Machine-learning estimates, not calculations

When the YCo₅(101̄0) (P6/mmm)/YRh₂(100) (Fd3̄m) interface is calculated with surrogate r2SCAN+rVV10, the work of separation is 3.7 J/m².

When the Lu(0001) (P6₃/mmc)/AlB₂(0001) (P6/mmm) interface is calculated with surrogate r2SCAN+rVV10, the work of separation is 4.3 J/m².

We ran surrogate r2SCAN+rVV10 on P4/nmm TaMoN(001) on Fm-3m LaTe(100) and found that its work of separation is 1.1 J/m².

We ran surrogate r2SCAN+rVV10 on the ErSb(100) (Fm3̄m)/AlN(101̄0) (P6₃mc) interface (remark: this method failed a lab check: work of separation) and found that its work of separation is 1.2 J/m².

We ran surrogate r2SCAN+rVV10 on Fm-3m KF(100) on I-4 ZnGa2Se4(100) and found that its work of separation is 0.2 J/m².

We ran surrogate r2SCAN+rVV10 on Pm-3m ZrRh3(110) on I4/mmm Bi2O2Se(112) (remark: this method failed a lab check: work of separation) and found that its work of separation is 2.7 J/m².

When Re(0001) bonded to Ta-ended ε-TaN-structured TaN(0001) is calculated with surrogate r2SCAN+rVV10 (remark: this method has passed no lab check, and failed one on pairs that react), the work of separation is 6 J/m².

We ran surrogate r2SCAN+rVV10 on the NbGe₂(0001) (P6₂22)/LuTaO₄(010) (P2/c) interface (remark: this method failed a lab check: work of separation) and found that its work of separation is 0.8 J/m².

We ran surrogate r2SCAN+rVV10 on Rh(001) on ZrN(001) (rock salt structure) (remark: this method has passed no lab check, and failed one on pairs that react) and found that its work of separation is 3.9 J/m².

When Pnma Ru2Si(001) on Fm-3m Co2MnGa(100) is calculated with surrogate r2SCAN+rVV10, the work of separation is 4.6 J/m².

When the PtSi(101) (Pnma)/LaZn(110) (Pm3̄m) interface is calculated with surrogate r2SCAN+rVV10, the work of separation is 3.1 J/m².

We ran surrogate r2SCAN+rVV10 on the Ag₃Sn(100) (Pmmn)/MoB(001) (I4₁/amd) interface and found that its work of separation is 2.3 J/m².

We ran surrogate r2SCAN+rVV10 on the NdCd(111) (Pm3̄m)/Sr₂PdO₃(001) (Immm) interface (remark: this method failed a lab check: work of separation) and found that its work of separation is 1.4 J/m².

When the TmAu(100) (Pm3̄m)/YSi₂(101̄0) (P6/mmm) interface is calculated with surrogate r2SCAN+rVV10, the work of separation is 2.6 J/m².

When the CaHI(001) (P4/nmm)/GaAs(100) (F4̄3m) interface is calculated with surrogate r2SCAN+rVV10, the work of separation is 0.3 J/m².

We ran surrogate r2SCAN+rVV10 on the SrGd₂O₄(001) (Pnma)/TbN(100) (Fm3̄m) interface and found that its work of separation is 1 J/m².

We ran surrogate r2SCAN+rVV10 on the Na₃P(101̄0) (P6₃/mmc)/BaF₂(111) (Fm3̄m) interface and found that its work of separation is 0.3 J/m².

We ran surrogate r2SCAN+rVV10 on the TiC(100) (Fm3̄m)/ThIr₅(101̄0) (P6/mmm) interface and found that its work of separation is 3.2 J/m².

When the Mo₂B(211) (I4/mcm)/Mo₂GaC(101̄2) (P6₃/mmc) interface is calculated with surrogate r2SCAN+rVV10, the work of separation is 3.9 J/m².

When Sb(0001) bonded to Ti₂N(110) is calculated with surrogate r2SCAN+rVV10 (remark: this method has passed no lab check, and failed one on pairs that react), the work of separation is 2.3 J/m².

We ran surrogate r2SCAN+rVV10 on the ZnO(101̄0) (P6₃mc)/Cs₂Se₃(110) (Cmc2₁) interface and found that its work of separation is 0.6 J/m².

We ran surrogate r2SCAN+rVV10 on the Cu₂HgSiTe₄(110) (I4̄2m)/Cu₂CdGeTe₄(110) (I4̄2m) interface and found that its work of separation is 1.1 J/m².

When the LiTl(100) (Pm3̄m)/ZrO₂(100) (P4₂/nmc) interface is calculated with surrogate r2SCAN+rVV10 (remark: this method failed a lab check: work of separation), the work of separation is 1.7 J/m².

When the Fe₃Si(111) (Fm3̄m)/Ir(111) (Fm3̄m) interface is calculated with surrogate r2SCAN+rVV10, the work of separation is 4.8 J/m².

We ran surrogate r2SCAN+rVV10 on the NdTe(100) (Fm3̄m)/Pd₃Te₂(010) (Cmcm) interface and found that its work of separation is 1.6 J/m².

When the ScRh₃(110) (Pm3̄m)/GeTe(100) (Fm3̄m) interface is calculated with surrogate r2SCAN+rVV10 (remark: this method failed a lab check: work of separation), the work of separation is 3.3 J/m².

We ran surrogate r2SCAN+rVV10 on Rh(001) on NaCl(110) (rock salt structure) (remark: this method failed a lab check: a work of adhesion's change between two substrates) and found that its work of separation is 0.8 J/m².

We ran surrogate r2SCAN+rVV10 on the Ba₂ZnO₃(010) (C2/c)/AlInAs₂(100) (P4̄m2) [zincblende (110)] interface and found that its work of separation is 0.5 J/m².

When the Be(0001) (P6₃/mmc)/Ti(101̄0) (P6₃/mmc) interface is calculated with surrogate r2SCAN+rVV10, the work of separation is 3.9 J/m².

We ran surrogate r2SCAN+rVV10 on the Ti₃O(0001) (P3̄1c)/VNi₃(112) (I4/mmm) interface and found that its work of separation is 5.3 J/m².

We ran surrogate r2SCAN+rVV10 on the PdHg(101) (P4/mmm)/Zr₃Al₃C₅(0001) (P6₃/mmc) interface and found that its work of separation is 2.8 J/m².

When the TiSi₂(001) (Cmcm)/Nd₂O₂S(0001) (P3̄m1) interface is calculated with surrogate r2SCAN+rVV10 (remark: this method failed a lab check: work of separation), the work of separation is 1.2 J/m².